Within ML-DFT-r2SCAN, Au3P in I-43d is found to have a hydrostatic bulk modulus of 105 GPa. Ca5Si3 in P6_3/mcm was studied in ML-DFT-r2SCAN, where its Debye temperature of the mean phonon frequency equals 331 K.